At the ML-DFT-r2SCAN level, Ca$_{2}$MgNi$_{2}$ in No. 71 shows a slope of ln(magnetic moment) vs. ln(volume) of 5.40. At the ML-r²SCAN+rVV10 level, C$_{7}$H$_{8}$Ge$_{2}$Se in No. 2 shows an elastic stiffness C12 of 8 GPa.